Estimates from a network trained on simulations (not calculations):

Crystal  Symmetry  System  Method  Result
CsCl-type RhBe(100) surface  -  -  an ML model of the study of adsorption in HSE06+D4 (starting from r2SCAN+rVV10's structures)  adsorption energy of S by HSE06+D4 -2.7 eV
W2SeS3(11-20) surface  P3m1  -  ML-RPBE  adsorption energy of N by RPBE 0.0 eV
Zr2YN(10-10) surface  P6_3/mmc  -  ML-DFT-r2SCAN  adsorption energy of F by r2SCAN -3.4 eV
Ra2ZnWO6  Fm-3m  (111) surface  an ML model of the study of adsorption in HSE06+D4 (starting from r2SCAN's structures)  adsorption energy of H by HSE06+D4 0.1 eV
LiAg2Sn(11-20) surface  P6_3/mmc  -  ML-RPBE  adsorption energy of OH by RPBE -0.7 eV
RbZn3At7(112) surface  I4_122  -  an ML model of the study of adsorption in HSE06 (starting from r2SCAN's structures)  adsorption energy of S by HSE06 0.6 eV
Ti2SnN  P63/mmc  (10-10) surface  an ML model of the study of adsorption in HSE06+D4 (starting from r2SCAN's structures)  adsorption energy of H by HSE06+D4 -0.3 eV
Ca2Mn3Fe3Bi4(101) surface  Pnma  -  an ML model of the study of adsorption in HSE06 (starting from r2SCAN's structures)  adsorption energy of O by HSE06 -1.0 eV
UCu2P2(01-11) surface  P-3m1  -  ML-RPBE  adsorption energy of N by RPBE -0.1 eV
Mg(NH3)2I2  C2/m  (001) surface  ML-BEEF-vdW, on RPBE's structures  adsorption energy of H by BEEF-vdW 1.7 eV
BeGa2O4  R-3  (01-15) surface  an ML model of the study of adsorption in HSE06+D4 (starting from r2SCAN's structures)  adsorption energy of CO by HSE06+D4 -0.8 eV
CaTm2S4(100) surface  Pnma  -  an ML model of the study of adsorption in HSE06+D4 (starting from r2SCAN's structures)  adsorption energy of N by HSE06+D4 1.8 eV